Estimated by a model fitted to DFT

{"compound": "cubic LaRu2(100)/orthorhombic MoO3(100) interface", "method": "ML-r²SCAN+rVV10", "remark": "this method failed a lab check: work of separation", "work of separation [J/m²]": 3.37}
{"compound": "BaO-ended BaSnO3(001) covered by AgMg(110)", "method": "ML-r²SCAN+rVV10", "remark": "this method failed a lab check: a work of adhesion's change between two substrates", "work of separation [J/m²]": 0.74}